Q: What does ML-DFT-HSE06 give for N replacing O (NO) in CuSrSbOSe2 (No. 11) (remark: further charges may be stable)?
A: The transition level above valence band (+1/0) is 0.0 eV.

Task: estimate the ML-DFT-HSE06 result for Br replacing Se (BrSe) in Rb2Se2 (No. 189) (remark: further charges may be stable).
Answer: transition level above valence band (+1/0) 0.5 eV

Q: What does ML-DFT-HSE06 give for O vacancy in YHfTaO6 (P312) (remark: further charges may be stable)?
A: The transition level above valence band (+1/0) is 4.2 eV.

Q: What does ML-DFT-HSE06 give for Nb replacing Hf (NbHf) in strontium hafnium sulfide (No. 62) (remark: further charges may be stable)?
A: The transition level above valence band (+1/0) is 1.4 eV.